Properties predicted by machine learning for real and hypothetical materials (not first-principles results):

We ran ML-r2SCAN meta-GGA on tetragonal SrGeRhAs2 (I41/a, No. 88) and found that its C13 is 56 GPa.
We ran ML-r2SCAN meta-GGA on monoclinic Zr7Si2NiBi2Sb2 (P2/m, No. 10) and found that its C13 is 68 GPa.
When tetragonal Ca2Ni3PdAl4 (P-4m2, No. 115) is calculated with ML-r2SCAN meta-GGA, the C13 is 89 GPa.
When tetragonal ordered Mo0.6W0.4O2 (P4/mmm, No. 123) is calculated with ML-r²SCAN+rVV10, the C13 is 158 GPa.
When tetragonal Ta9N3O8 (I4/mmm, No. 139) is calculated with ML-r²SCAN+rVV10, the C13 is 139 GPa.
When LiAgSb2As2 (P41212) is calculated with ML-r²SCAN+rVV10, the C13 is 32 GPa.
We ran ML-r2SCAN meta-GGA on orthorhombic ordered Zn0.4Cd0.6Te0.2S0.8 (Cmmm, No. 65) and found that its C13 is 46 GPa.
When orthorhombic Sr4Ge3Zr (Pmm2, No. 25) is calculated with ML-r2SCAN meta-GGA, the C13 is 22 GPa.